ML-r2SCAN+U predicts that monoclinic MnTiSiO$_5$ in C2/c, monoclinic has a formation energy from the elements of -2.94 eV per atom.
ML-r2SCAN+D4 gives triclinic ordered Ca$_2$Al$_{0.5}$In$_{0.5}$S$_2$O$_2$ in P$\bar{1}$, triclinic a B$_0$ of 65 GPa.